Rough figures, taken from calculations and perturbed at random

Q: What does approximate HSE06 hybrid DFT give for the Mg–Mg complex (MgB–MgB) in c-BN?
A: The pair binding energy for Fermi level at the conduction band minimum (> 0 is attractive) is -0.91 eV.

Task: estimate the approximate HSE06 hybrid DFT result for the P–N complex (PC–NC) in 4H-CSi.
Answer: pair binding energy for neutral pair from neutral constituents (> 0 is attractive) 0.57 eV

Q: What does approximate HSE06 hybrid DFT give for the In–In complex (InSi–InSi) in Si?
A: The pair binding energy for neutral pair from neutral constituents (> 0 is attractive) is 0.97 eV.

Q: What does approximate HSE06 hybrid DFT give for the Ti–N complex (TiHf–NO) in monoclinic HfO2 [P21/c]?
A: The pair binding energy for N_O•• + Ti_Hf× ⇌ (N_O–Ti_Hf)•• (> 0 is attractive) is 1 eV.

Q: What does approximate HSE06 hybrid DFT give for the vacancy–F complex (VHf–FO) in monoclinic ordered Hf0.5Zr0.5O2 [Pc] (an ordered alloy) (remark: F_O–v_Hf can rearrange into a lower defect; v_Hf can rearrange into a lower defect)?
A: The pair binding energy for F_O• + V_Hf′′′′ ⇌ (F_O–V_Hf)′′′ (> 0 is attractive) is 1.25 eV.

Q: What does approximate HSE06 hybrid DFT give for the vacancy–Sn complex (VIn–SnGa) in monoclinic GaInO4Zn [P2/m] (an ordered alloy) (remark: Sn_Ga–v_In(-2) can rearrange into a lower defect; Sn_Ga–v_In can rearrange into a lower defect)?
A: The pair binding energy for Sn_Ga• + V_In′′′ ⇌ (Sn_Ga–V_In)′′ (> 0 is attractive) is 0.7 eV.

Q: What does approximate HSE06 hybrid DFT give for the Se–O complex (SeS–OS) in 2H-MoS2 [P63/mmc]?
A: The pair binding energy for O_S× + Se_S× ⇌ (O_S–Se_S)× (> 0 is attractive) is -0.1 eV.

Q: What does approximate HSE06 hybrid DFT give for the Sc–C complex (ScGa–CGa) in GaN?
A: The pair binding energy for C_Ga•• + Sc_Ga× ⇌ (C_Ga–Sc_Ga)•• (> 0 is attractive) is 0.29 eV.

Q: What does approximate HSE06 hybrid DFT give for the F–Ge complex (F_i–Ge_Zr) in baddeleyite (O2Zr) (remark: Ge_Zr–F_i can rearrange into a lower defect; the host may rearrange around F_i(0); F_i can rearrange into a lower defect)?
A: The pair binding energy for Ge_Zr× + F_i× ⇌ (Ge_Zr–F_i)× (> 0 is attractive) is 0.87 eV.